Machine-learning estimates, not calculations

Within ML-predicted HSE06, In hopping via vacancies in SiC (space group P63mc) (4H, on Si's site, paired with a vacancy of Si, charge -1) is found to have a migration barrier of 5.37 eV.
Within ML-estimated HSE06, the 1NN complex of the Cr interstitial with one P atom in place of a host Hf atom in polar orthorhombic HfO2 (space group Pca21) is found to have a fixed-charge binding energy for P_Hf(-1) + Cr_i(0) → P_Hf–Cr_i(-1) of 1.63 eV.